Task: estimate the ML-DFT-r2SCAN result for Au4Pt3Zn4La2O4 in #225.
Answer: imaginary part of the interband dielectric function at 0.5 eV 37.5

Q: What does ML-DFT-r2SCAN give for Mg4Co7As6 in Im-3m?
A: The imaginary part of the interband dielectric function at 0.5 eV is 28.7.

Q: What does ML-DFT-r2SCAN give for InZn3Sc4 in #166?
A: The imaginary part of the interband dielectric function at 0.5 eV is 12.7.

Task: estimate the ML-DFT-r2SCAN result for La2CuPd in #63.
Answer: imaginary part of the interband dielectric function at 0.5 eV 63